Estimates, from a fitted model

Columns: ML-estimated formation enthalpy per atom [eV/atom]; ML-estimated modulus of compression [GPa]; ML-estimated thermal conductivity κ [W/m·K]
YFeSe3 is -1.2 56 1.55
YO3 is -2.5 130 3.81
NbSi [Cmcm, #63] is -0.64 200 31.6
Cd(GdO2)2 is -3.1 130 3.05
SrGaSbO [P63mc, #186] is -1.6 56 2.79
HfN3 [Pm-3m, #221] is -0.67 180 12.2
NiAg2SnS4 is -0.36 52 0.72
BiS0.56Te0.44I is -0.33 22 0.54
TeSeO5 is -0.9 37 3.32
CsYbTe2 is -1.5 30 1.01
Eu0.91Ba0.09O is -3.1 100 1.92
Bi7O3 is -0.53 64 4.53
Fe5Pb3 [P63/mcm, #193] is 0.16 67 6.0
ErBrO is -3.3 45 3.73
HfAl0.2Zn2.8 is -0.31 110 22.8
GaSF is -1.8 47 4.15
Pd5Co is -0.03 190 63
europium tribromide (EuBr3) is -2.0 24 1.14
Ca2YCu3O7 is -2.2 120 5.2
HfTl3 is -0.05 67 26.1
La31Si20 is -0.74 56 1.32
TeZnO4 is -1.4 160 10.7
Sr2Ag3Re3O14 is -1.7 48 0.96
terbium(III) hydride (TbH3) is -0.63 90 6.2